{"formula": "CaTi2O4(001) (Cmcm)/Ca2Ge(100) (Pnma) interface", "xc": "ML-r²SCAN+rVV10 with HSE06 band edges", "remark": "this method failed a lab check", "φBn [eV]": 0.5}